Zn2Cu3Ag3O4 (space group Pm) by ML-r2SCAN, quasi-harmonic to first order -> mean linear thermal expansion at 300 K by r2SCAN 9.6 10⁻⁶/K
cubic NaMn₆Be₅Pt₃ (space group Fm-3m) by ML-r2SCAN, quasi-harmonic to first order -> mean linear thermal expansion at 300 K by r2SCAN 13.1 10⁻⁶/K
rhombohedral ZrCo₃C₄ (space group R-3m) by ML-r2SCAN+rVV10, quasi-harmonic to first order -> mean linear thermal expansion at 300 K by r2SCAN 7.1 10⁻⁶/K
monoclinic KNb₈O₁₄ (space group P2/c) by ML-r2SCAN, quasi-harmonic to first order -> mean linear thermal expansion at 300 K by r2SCAN 5.9 10⁻⁶/K
hexagonal CTa₄N₃ (space group P6₃/mmc) by ML-r2SCAN -> mean linear thermal expansion at 300 K 4.7 ppm/K
hexagonal Gd₃Co₁₁B₄ (space group P6/mmm) by ML-r2SCAN, quasi-harmonic to first order -> mean linear thermal expansion at 300 K by r2SCAN 10.4 10⁻⁶/K
hexagonal BaCaZn₁₇ (space group P-6m2) by ML-r2SCAN, quasi-harmonic to first order -> mean linear thermal expansion at 300 K by r2SCAN 21.4 10⁻⁶/K
rhombohedral Ca₆ZnO₇ (space group R-3) by ML-r2SCAN, quasi-harmonic to first order -> mean linear thermal expansion at 300 K by r2SCAN 13.7 10⁻⁶/K
monoclinic NbON (space group P2₁/c) by ML-r2SCAN -> mean linear thermal expansion at 300 K 5.2 ppm/K
orthorhombic Ni₃Sb₂ (space group Ibam) by ML-r2SCAN, quasi-harmonic to first order -> mean linear thermal expansion at 300 K by r2SCAN 13.7 10⁻⁶/K
hexagonal GaSi₂ (space group P6₂22) by ML-r2SCAN, quasi-harmonic to first order -> mean linear thermal expansion at 300 K by r2SCAN 9.4 10⁻⁶/K
monoclinic Zn₂Ni₃O₈ (space group C2/m) by ML-r2SCAN, quasi-harmonic to first order -> mean linear thermal expansion at 300 K by r2SCAN 6.5 10⁻⁶/K